{"compound": "baghdadite (Ca₃ZrSi₂O₉)", "system": "lithium-for-calcium substitution, at the chemical potential limit most favorable to the defect", "method": "ML-r2SCAN with HSE06 band edges", "remark": "further charges may be stable", "formation energy with Fermi level in mid gap [eV]": 0.13}
{"compound": "amorphous Hf81La12Ti7 oxide", "method": "ML-r2SCAN with HSE06's shift", "remark": "a learned potential made the glass; this method failed a lab check", "estimated Tauc gap [eV]": 4.60}
{"compound": "LaV2ZnCo2B7", "space_group": "C2/m", "method": "ML-r2SCAN meta-GGA", "plasma frequency [eV]": 2.02}
{"compound": "gadolinium niobate", "space_group": "C2/c", "system": "niobium antisite on the gadolinium site", "method": "ML-r2SCAN with HSE06 band edges", "remark": "further charges may be stable", "transition level above valence band (+1/0) [eV]": 4.07}
{"compound": "La₄Sb₄Pd₄Rh₁₀Au", "space_group": "P4/mmm", "system": "Rh–La antisite pair, charge: 0", "method": "ML-r2SCAN meta-GGA", "energy to exchange two nearby atoms [eV]": 3.22}
{"compound": "ScNiAuZn (110)", "space_group": "F-43m", "method": "ML-r2SCAN meta-GGA", "work function [eV]": 4.00}
{"compound": "BiScS3", "space_group": "R3c", "method": "ML-HSE06 hybrid DFT", "electronic permittivity": 8.9}
{"compound": "SnHgI₂O₈ (21-31)", "space_group": "R3", "system": "from the bulk band edges", "method": "ML-r2SCAN meta-GGA", "ionization potential [eV]": 7.29}
{"compound": "B₂H₁₀MnN₂O₁₀S₂", "space_group": "C2/c", "method": "ML-HSE06 hybrid DFT", "estimated band gap [eV]": 6.00}
{"compound": "Zn4Cd4Si7GeAs16", "space_group": "I-4", "method": "ML-DD-RSH-CAM with spin-orbit coupling", "estimated band gap [eV]": 1.42}
{"compound": "BeSi₂HgN₄", "space_group": "Cm", "method": "ML-r2SCAN+rVV10", "formation energy [eV per atom]": -0.81}
{"compound": "K₂AgAs (110)", "space_group": "Cmcm", "system": "from the bulk band edges", "method": "ML-HSE06 hybrid DFT", "ionization potential [eV]": 2.74}